Surrogate-model predictions for known or invented materials (not first-principles results)

We ran ML-DFT-r2SCAN on PaSmO₄ (space group R3̄m) and found that its mean electron effective mass is 3.0 m_e.

We ran ML-r2SCAN+rVV10 with HSE06 band edges on a fcc Al(100) contact on orthorhombic Ca₃AsN(100) (remark: this method failed a lab check) and found that its electron barrier is 1.24 eV.

We ran ML-r2SCAN+rVV10 on amorphous Pd61Ge21Al18 oxide (remark: a learned potential made the glass) and found that its density is 5.22 g/cm³.

We ran ML-r2SCAN with HSE06 band edges on antisite Ba on the Li sublattice in YLiBaTe₃ (space group Pm) (remark: further charges may be stable) and found that its transition level above valence band (+1/0) is 1.50 eV.

We ran ML-r2SCAN+rVV10 on Cd₂Cs₄GeSiBr₈ (space group C2/m) and found that its shear modulus is 7.5 GPa.

We ran ML-DFT-r2SCAN on InCu₂LaO₅ (space group I4/mcm) (at 300 K) and found that its isotopically pure lattice thermal conductivity is 3.3 W/(m K).

We ran ML-DFT-r2SCAN on HfSi₅N₈ (space group P6₃22) and found that its mean electron effective mass is 1.19 m_e.

When amorphous Fe34B45Ta21 is calculated with ML-DFT-r2SCAN (remark: a learned potential made the glass), the formation energy is -0.15 eV/atom.

When a Ni(001) coating on Mo₂C(110) is calculated with ML-r2SCAN+rVV10 (remark: this method failed a lab check), the work of separation is 4.41 J/m².

We ran an ML model of a dielectric-dependent hybrid + SOC on SrZrO3/La0.5Y0.5LuO3 on K0.5Ag0.5NbO3(001) (remark: this method failed a lab check) and found that its hole barrier from the first layer into the second is -1.05 eV.

We ran ML-r2SCAN+rVV10 on C₇H₁₂ClCuN₅O₆ (space group P1̄) and found that its hole mass is 21.8 m_e.

We ran ML-DFT-HSE06 on Tl₂SeHI (space group P2₁/m) and found that its estimated band gap is 2.03 eV.